Estimated by a model fitted to DFT

According to ML-r²SCAN+rVV10, an orthorhombic RuB2(100)/bcc Nb(110) junction has a work of separation of 5.01 J m-2. At the ML-r²SCAN+rVV10 level, a tetragonal Cu2CdSiTe4(001)/trigonal SrMg2As2(10-11) junction shows a work of separation of 0.62 J m-2.